Task: estimate the ML-DFT-HSE06 result for SrZnTe2 [Pmn21].
Answer: predicted band-gap energy 1.71 eV

Task: estimate the ML-DFT-r2SCAN result for Li3Al2PuS6 [C2/m].
Answer: me* 14.9 mₑ

Task: estimate the ML-DFT-HSE06 result for Sn vacancy in CaSn2O5 [P-1] (remark: further charges may be stable).
Answer: acceptor ionization energy (−1/0) 2.07 eV

Task: estimate the ML-DFT-r2SCAN result for a (02-1)-oriented surface of La7ThTa7SiO32 [P1].
Answer: r²SCAN adsorption energy of H2O -1.12 eV

Task: estimate the ML-DFT-r2SCAN result for LaScFe6O12 [F-43m].
Answer: static εr 24.5

Q: What does ML-HSE06 with spin–orbit coupling give for the Ga0.25Al0.75As/Si heterojunction grown on Si0.78125Ge0.21875(001) (remark: this method failed a lab check)?
A: The CBO (Si − Al0.75Ga0.25As) is -0.40 eV.

Task: estimate the ML-DFT-HSE06 result for a (110)-oriented surface of ordered CdS0.875Se0.125 [F-43m] (from the bulk band edges).
Answer: VBM depth below vacuum 6.63 eV

Q: What does ML-DFT-r2SCAN give for amorphous aluminum germanium titanium oxide (Al0.79Ge0.13Ti0.08O1.605) (remark: a learned potential made the glass)?
A: The formation energy per atom is -2.98 eV/atom.

Q: What does ML-DD-RSH-CAM give for an O vacancy (V_O) in SrZnOS [P2_12_12_1] (remark: further charges may be stable)?
A: The charge-state transition level (0/+1) referenced to the VBM is 2.69 eV.

Q: What does ML-DFT-r2SCAN give for Ba2HoThOF9 [P1]?
A: The me* is 8.9 mₑ.

Task: estimate the ML-DFT-HSE06 result for the (001) surface of Ni5Al6O14 [P2/m] (from the bulk band edges).
Answer: VBM depth below vacuum 7.48 eV

Q: What does ML-r²SCAN+rVV10 with HSE06 band edges give for RuAl(110) in contact with La2SiO5(−101)?
A: The electron injection barrier is 2.70 eV.

Q: What does ML-r²SCAN+rVV10 with HSE06 band edges give for Cu(001) in contact with BaSO4(001)?
A: The electron injection barrier is 3.87 eV.

Task: estimate the ML-HSE06 with spin–orbit coupling result for the AlSb/Al0.25In0.75Sb heterojunction grown on InP(001) (remark: this method failed a lab check).
Answer: VBO (AlSb − In0.75Al0.25Sb) -0.54 eV

Task: estimate the ML-r²SCAN+rVV10 result for C10H24BrS2NaO5 [C2].
Answer: mh 16.1 mₑ

Task: estimate the ML-DFT-r2SCAN result for MgAl6SiAs8 [P-42_1m].
Answer: bulk modulus B 73 GPa

Task: estimate the ML-DFT-r2SCAN result for the a-SiO2/a-HfO2 heterostructure with a ternary oxide interlayer of 75 cation% La and 25 cation% Th (remark: a learned potential made the glass; this method failed a lab check; the HfO2 is largely crystalline).
Answer: Vth change -0.577 V

Q: What does ML-DFT-r2SCAN give for Li2Mg3Si2 [R3m]?
A: The bulk modulus B is 50.6 GPa.

Task: estimate the ML-r²SCAN+U result for Ca2Ni3O8 [P4/mnc].
Answer: me* 1.74 mₑ

Q: What does ML-r²SCAN on a learned potential's paths give for O vacancy (V_O) diffusion in MgTaO3 [P2_1/c] (ion charge: -2, path: the easiest)?
A: The migration barrier is 1.49 eV.

Task: estimate the ML-DFT-r2SCAN result for La4Zn5P [P2/m].
Answer: predicted band-gap energy 0.00 eV

Q: What does ML-DFT-HSE06 give for Tb3Fe5O12 [Ia-3d]?
A: The electronic dielectric constant is 4.64.

Q: What does ML-DFT-HSE06 give for a Sr vacancy (V_Sr) in SrDyAlO4 [I4mm] (remark: further charges may be stable; 4f levels left out)?
A: The acceptor ionization energy (−1/0) is 0.55 eV.

Task: estimate the ML-r²SCAN+rVV10 result for P-31c Ti6O(10-10) on F-43m ZnS(110) (remark: this method failed a lab check).
Answer: interfacial work of separation 2.54 J m⁻²

Task: estimate the ML-r²SCAN+rVV10 result for ordered Ba0.5Sr1.5ZnBi2 [Pmm2].
Answer: ΔEf -0.85 eV/atom

Q: What does ML-DFT-HSE06 give for the (10-14) surface of GaAlF6 [R-3] (from the bulk band edges)?
A: The VBM depth below vacuum is 12.06 eV.

Q: What does ML-rev-vdW-DF2 give for CaMnSe2 [P-4m2]?
A: The ΔEf is -1.10 eV/atom.

Q: What does ML-HSE06 with spin–orbit coupling give for AlAs0.625P0.375/Si0.46875Ge0.53125 on Ge(110) (remark: this method failed a lab check)?
A: The VBO (AlAs0.625P0.375 − Si0.46875Ge0.53125) is -1.01 eV.

Task: estimate the ML-DFT-r2SCAN result for La3Co2Zn [P-42c].
Answer: ΔEf 0.00 eV/atom

Q: What does ML-DFT-r2SCAN give for OsPb on amorphous ZrO2 (remark: a learned potential made the glass; this method failed a lab check)?
A: The metal gate effective work function is 4.19 eV.

Q: What does ML-DFT-r2SCAN give for a (01-12)-oriented surface of Ca4PtO6 [R-3c] (from the bulk band edges)?
A: The VBM depth below vacuum is 2.70 eV.

Task: estimate the ML-r²SCAN with hybrid band edges result for an a-Hf0.9Sc0.1O1.67N0.19 gate dielectric on 1L MoS2 (remark: a learned potential made the glass; this method failed a lab check).
Answer: electron tunneling barrier 2.25 eV